Machine-learning estimates, not calculations

At the ML-estimated r2SCAN+rVV10 level, a V3B2(100)/KAs(001) stack (remark: this method failed a lab check: work of separation) shows a work of separation per unit area of 1.69 J/m².

According to ML-estimated r2SCAN+rVV10, an Ir3Si(110)/YGa2(0001) stack has a work of separation per unit area of 4.64 J/m².

At the ML-estimated r2SCAN+rVV10 level, a LuRh2(100)/Hf2Si(101) stack shows a work of separation per unit area of 4.23 J/m².

According to ML-estimated r2SCAN+rVV10, a FePt(001)/Tc(10-10) stack has a work of separation per unit area of 5.4 J/m².

According to ML-estimated r2SCAN+rVV10, a Fe3C(010)/ZnSiO3(100) stack (remark: this method failed a lab check: work of separation) has a work of separation per unit area of 2.09 J/m².

According to ML-estimated r2SCAN+rVV10, a TiC(100)/Ir4Si5(001) stack has a work of separation per unit area of 2.99 J/m².

At the ML-estimated r2SCAN+rVV10 level, a ZnGeAs2(110)/HgCdTe2(100) [zincblende (110)] stack shows a work of separation per unit area of 0.55 J/m².

According to ML-estimated r2SCAN+rVV10, a ZrAl3(001)/Co2MnSi(110) stack has a work of separation per unit area of 3.52 J/m².

At the ML-estimated r2SCAN+rVV10 level, P42/mmc PtS(101) on P3121 GeO2(10-11) shows a work of separation per unit area of 1.33 J/m².

At the ML-estimated r2SCAN+rVV10 level, a NiFe2O4(100) [spinel (110)]/GaAs(110) stack shows a work of separation per unit area of 1.47 J/m².

According to ML-estimated r2SCAN+rVV10, P213 PtAl(100) on P41212 TeO2(100) (remark: this method failed a lab check: work of separation) has a work of separation per unit area of 1.34 J/m².

At the ML-estimated r2SCAN+rVV10 level, a ZrC(100)/VIr3(100) stack shows a work of separation per unit area of 3.94 J/m².

At the ML-estimated r2SCAN+rVV10 level, an YZn(110)/BaTe2(112) stack (remark: this method failed a lab check: work of separation) shows a work of separation per unit area of 1.6 J/m².

At the ML-estimated r2SCAN+rVV10 level, a Ta2B(001)/Ag(100) stack shows a work of separation per unit area of 3.28 J/m².

According to ML-estimated r2SCAN+rVV10, a Ti3AlN(100)/InAs(100) stack (remark: this method failed a lab check: work of separation) has a work of separation per unit area of 2.59 J/m².

According to ML-estimated r2SCAN+rVV10, I4/mmm In(001) on Fm-3m LiF(100) (remark: this method failed a lab check: work of separation) has a work of separation per unit area of 0.22 J/m².